Formula  Space group  Case  Theory  Solution energy E_sol (elemental solute reference) [eV]
Mn  Fm-3m  dilute V solute  ML-DFT-r2SCAN  -0.30
Sb  No. 166  Sc in dilute solid solution  ML-r2SCAN+rVV10  -0.68
fcc Pd  -  Ir in dilute solid solution  ML-DFT-r2SCAN  0.46
Y  No. 213  Ga in dilute solid solution  ML-DFT-r2SCAN  -1.09